Surrogate-model predictions

film of tetragonal NbTe4 (100) on Td-WTe2 (001) | ML-predicted r²SCAN+rVV10 | W_sep 0.3 J m⁻²
Mg(0001) on Re-ended ReB2(0001) (rhenium diboride structure) | ML-predicted r²SCAN+rVV10 (remark: this method has passed no lab check, and failed one on pairs that react) | W_sep 2.8 J m⁻²
film of fcc Pt (111) on tetragonal ZrAl3 (001) | ML-predicted r²SCAN+rVV10 | W_sep 5.1 J m⁻²
film of pyroxene-type BiGaO3 (100) on orthorhombic AlTaO4 (010) | ML-predicted r²SCAN+rVV10 | W_sep 1.4 J m⁻²
F-43m AlAs(100) on P63/mmc InGaO3(0001) | ML-predicted r²SCAN+rVV10 | W_sep 2.7 J m⁻²
film of D88 Ti5Si3 (10-11) on L12 VRh3 (110) | ML-predicted r²SCAN+rVV10 | W_sep 5.1 J m⁻²
film of trigonal Sm2O2S (0001) on paraelectric BaAl2O4 (0001) | ML-predicted r²SCAN+rVV10 | W_sep 1.6 J m⁻²
Al3Sc (111) deposited on YTaO4 (010) (M′-fergusonite type) | ML-predicted r²SCAN+rVV10 (remark: this method failed a lab check: a work of adhesion's change between two substrates) | W_sep 1 J m⁻²